ML-r2SCAN gives orthorhombic AuAg3Al20Y24 in Cmmm, #65 an interband ε2 (1 eV) of 32. ML-r2SCAN predicts that monoclinic Sn3In2Ba2 in C2/m, #12 has an interband ε2 (2 eV) of 22. ML-r2SCAN+rVV10 predicts that cubic GaP(110) on orthorhombic MgTi2O5(001), coincidence cell 2 has an interface dipole of 1.4 eV. ML-r2SCAN+U gives NdRhO3 in Pnma an electron density of states mass of 5 m_e.